Machine-learning estimates, not calculations

| Crystal | Theory | Remark | Result |
|---|---|---|---|
| Pt(001) on a BN(110) (zinc blende structure) substrate | estimated r²SCAN+rVV10 | this method failed its lab check | separation work 1.84 J/m² |
| cubic AlP(110)/cubic KZnF3(100) interface | estimated r²SCAN+rVV10 | - | ideal work of separation (W_sep) 1.62 J/m² |
| L12 ScRh3(100)/hexagonal WSe2(0001) interface | estimated r²SCAN+rVV10 | this method failed a lab check: work of separation | ideal work of separation (W_sep) 1.48 J/m² |
| Pnma Ir2Si(001) on P21/c SrNb2O6(010) | estimated r²SCAN+rVV10 | this method failed a lab check: work of separation | ideal work of separation (W_sep) 1.51 J/m² |
| tetragonal CdGeAs2(110)/monoclinic XeF4(10-2) interface | estimated r²SCAN+rVV10 | - | ideal work of separation (W_sep) 1.24 J/m² |
| Re(0001) on a Pd-terminated PdCoO2(0001) (delafossite structure) substrate | estimated r²SCAN+rVV10 | this method has passed no lab check, and failed one on pairs that react | separation work 5.58 J/m² |
| rhombohedral Bi2Se3(0001)/trigonal MgI2(0001) interface | estimated r²SCAN+rVV10 | - | ideal work of separation (W_sep) 0.23 J/m² |
| orthorhombic RuB2(110)/rhombohedral NaInSe2(10-14) interface | estimated r²SCAN+rVV10 | this method failed a lab check: work of separation | ideal work of separation (W_sep) 1.07 J/m² |
| monoclinic Ni3Sn4(20-1)/rhombohedral RbHoS2(11-20) interface | estimated r²SCAN+rVV10 | this method failed a lab check: work of separation | ideal work of separation (W_sep) 0.93 J/m² |
| hexagonal Ti(0001)/monoclinic ScTaO4(110) interface | estimated r²SCAN+rVV10 | this method failed a lab check: work of separation | ideal work of separation (W_sep) 2.42 J/m² |
| W(110) on a Ti-terminated Ti3SiC2(0001) (312 MAX structure) substrate | estimated r²SCAN+rVV10 | this method has passed no lab check, and failed one on pairs that react | separation work 5.16 J/m² |
| hexagonal AuSn(10-10)/hexagonal BN(0001) interface | estimated r²SCAN+rVV10 | this method failed a lab check: work of separation | ideal work of separation (W_sep) 0.3 J/m² |
| cubic GaP(111)A/cubic ZnS(111)B interface | estimated r²SCAN+rVV10 | - | ideal work of separation (W_sep) 2.04 J/m² |
| P4/mmm PdHg(101) on Pnnm PtGe2(101) | estimated r²SCAN+rVV10 | - | ideal work of separation (W_sep) 2 J/m² |
| fcc Cu(100)/hexagonal MoS2(0001) interface | estimated r²SCAN+rVV10 | this method failed a lab check: work of separation | ideal work of separation (W_sep) 1.11 J/m² |
| P-3m1 CaMg2N2(0001) on P63/mmc LaSeF(0001) | estimated r²SCAN+rVV10 | - | ideal work of separation (W_sep) 0.58 J/m² |
| Fm-3m TaN(100) on P63/mmc MoTe2(0001) | estimated r²SCAN+rVV10 | this method failed a lab check: work of separation | ideal work of separation (W_sep) 0.94 J/m² |
| hexagonal Ho(0001)/C40 TaGe2(0001) interface | estimated r²SCAN+rVV10 | - | ideal work of separation (W_sep) 3.22 J/m² |
| Au(001) on B-ended Mo2B(001) (CuAl2 structure) | estimated r²SCAN+rVV10 | this method has passed no lab check, and failed one on pairs that react | separation work 2.94 J/m² |
| P42/mnm MoO2(100) on I4/mmm Mn2Au(103) | estimated r²SCAN+rVV10 | - | ideal work of separation (W_sep) 1.8 J/m² |
| body-centered tetragonal In(101)/orthorhombic Ge2ON2(110) interface | estimated r²SCAN+rVV10 | this method failed a lab check: work of separation | ideal work of separation (W_sep) 1.47 J/m² |
| cubic LaRu2(110)/hexagonal TiB2(0001) interface | estimated r²SCAN+rVV10 | - | ideal work of separation (W_sep) 5.81 J/m² |
| tetragonal CuInSe2(110)/tetragonal AlInP2(112) [zincblende (110)] interface | estimated r²SCAN+rVV10 | - | ideal work of separation (W_sep) 1.52 J/m² |
| α-Ga(111)/hcp Os(10-11) interface | estimated r²SCAN+rVV10 | - | ideal work of separation (W_sep) 4.15 J/m² |